Estimates for ideal, clean interfaces

Q: What does ML-estimated r2SCAN+rVV10 give for cubic YMg(111) deposited on orthorhombic PtGe₂(101)?
A: The work of separation is 3 J/m².

Q: What does ML-estimated r2SCAN+rVV10 give for rock-salt TbTe(100) deposited on tetragonal CdZnTe₂(100) [zincblende (110)] (remark: this method failed a lab check: work of separation)?
A: The work of separation is 0.7 J/m².

Q: What does ML-estimated r2SCAN+rVV10 give for P4/mmm TiAl(110) on Pnma Ru4Si3(001)?
A: The work of separation is 4.1 J/m².

Q: What does ML-estimated r2SCAN+rVV10 give for scheelite CaWO₄(001) deposited on monoclinic ZrS₃(001)?
A: The work of separation is 0.2 J/m².

Task: estimate the ML-estimated r2SCAN+rVV10 result for the interface between Y(0001) and Pd-terminated PdCoO₂(0001) (remark: this method has passed no lab check, and failed one on pairs that react).
Answer: work of separation 5 J/m²

Q: What does ML-estimated r2SCAN+rVV10 give for L12 NbRh₃(100) deposited on tetragonal Cr₅B₃(101)?
A: The work of separation is 5.5 J/m².

Q: What does ML-estimated r2SCAN+rVV10 give for TiSi₂(021) [Cmcm] deposited on MAX-phase Ti₂GaN(0001)?
A: The work of separation is 4.1 J/m².

Task: estimate the ML-estimated r2SCAN+rVV10 result for hexagonal ScB₂(101̄1) deposited on hexagonal GaS(0001) (remark: this method failed a lab check: work of separation).
Answer: work of separation 0.5 J/m²

Q: What does ML-estimated r2SCAN+rVV10 give for hexagonal MoSe₂(0001) deposited on tetragonal TmOI(001)?
A: The work of separation is 0.3 J/m².

Task: estimate the ML-estimated r2SCAN+rVV10 result for monoclinic PbTi₃O₇(001) deposited on cubic PbSe(111).
Answer: work of separation 0.5 J/m²

Task: estimate the ML-estimated r2SCAN+rVV10 result for cubic SnTe(110) deposited on cubic Li₂AgSb(110).
Answer: work of separation 0.9 J/m²

Task: estimate the ML-estimated r2SCAN+rVV10 result for I4/mmm ZrAl3(001) on F-43m TiPtSn(100) (remark: this method failed a lab check: work of separation).
Answer: work of separation 2.9 J/m²

Task: estimate the ML-estimated r2SCAN+rVV10 result for tetragonal V₈N(110) deposited on tetragonal InGaSb₂(112) [zincblende (110)] (remark: this method failed a lab check: work of separation).
Answer: work of separation 2.8 J/m²

Task: estimate the ML-estimated r2SCAN+rVV10 result for rhombohedral NaYS₂(101̄4) deposited on orthorhombic Rb₂Se₃(010).
Answer: work of separation 0.6 J/m²

Q: What does ML-estimated r2SCAN+rVV10 give for AgMg(110) on Y-ended YB2(0001) (aluminium diboride structure) (remark: this method has passed no lab check, and failed one on pairs that react)?
A: The work of separation is 1.9 J/m².

Task: estimate the ML-estimated r2SCAN+rVV10 result for cubic RhSi(100) deposited on hexagonal Hf(0001).
Answer: work of separation 4.1 J/m²

Q: What does ML-estimated r2SCAN+rVV10 give for AgMg(110) on ThO2(110) (fluorite structure) (remark: this method failed a lab check: a work of adhesion's change between two substrates)?
A: The work of separation is 1 J/m².

Task: estimate the ML-estimated r2SCAN+rVV10 result for CoAl(110) on CoSi2(111) (fluorite structure) (remark: this method has passed no lab check, and failed one on pairs that react).
Answer: work of separation 3.7 J/m²

Task: estimate the ML-estimated r2SCAN+rVV10 result for tetragonal Nb₃B₂(110) deposited on cubic LaMg(110).
Answer: work of separation 3.2 J/m²

Task: estimate the ML-estimated r2SCAN+rVV10 result for P63/mmc Ru(10-10) on I4/mcm Ta2B(001).
Answer: work of separation 6 J/m²

Q: What does ML-estimated r2SCAN+rVV10 give for the interface between Cr(110) and Ta₂Si(101) (remark: this method has passed no lab check, and failed one on pairs that react)?
A: The work of separation is 4.7 J/m².

Task: estimate the ML-estimated r2SCAN+rVV10 result for cubic Li₂S(111) deposited on orthorhombic Cs₂Se₃(110).
Answer: work of separation 0.3 J/m²

Q: What does ML-estimated r2SCAN+rVV10 give for tetragonal BiOCl(001) deposited on cubic SrF₂(110)?
A: The work of separation is 0.4 J/m².

Q: What does ML-estimated r2SCAN+rVV10 give for L12 CuAu₃(110) deposited on monoclinic LaTaO₄(100) (remark: this method failed a lab check: work of separation)?
A: The work of separation is 1.1 J/m².

Q: What does ML-estimated r2SCAN+rVV10 give for Fm-3m Al(110) on Cmcm V2B3(111)?
A: The work of separation is 2.6 J/m².

Q: What does ML-estimated r2SCAN+rVV10 give for Cu3Au(111) on LaGaO3(120) (orthorhombic perovskite structure) (remark: this method failed a lab check: a work of adhesion's change between two substrates)?
A: The work of separation is 1.1 J/m².

Q: What does ML-estimated r2SCAN+rVV10 give for P63/mmc Ti2AlN(0001) on P63/mmc ZrNi3(0001)?
A: The work of separation is 4.7 J/m².

Q: What does ML-estimated r2SCAN+rVV10 give for chalcopyrite CuAlTe₂(001) deposited on tetragonal MgH₂(110)?
A: The work of separation is 0.7 J/m².

Q: What does ML-estimated r2SCAN+rVV10 give for cubic SrTl(111) deposited on Chevrel-phase Mo₃Te₄(101̄1)?
A: The work of separation is 1.5 J/m².

Task: estimate the ML-estimated r2SCAN+rVV10 result for rhombohedral ZnGeO₃(0001) deposited on cubic GaSb(111)B.
Answer: work of separation 1 J/m²

Task: estimate the ML-estimated r2SCAN+rVV10 result for body-centered tetragonal In(001) deposited on kesterite Cu₂ZnGeTe₄(001) (remark: this method failed a lab check: work of separation).
Answer: work of separation 0.9 J/m²

Q: What does ML-estimated r2SCAN+rVV10 give for Au(001) on SrO(110) (rock salt structure) (remark: this method failed a lab check: a work of adhesion's change between two substrates)?
A: The work of separation is 1.2 J/m².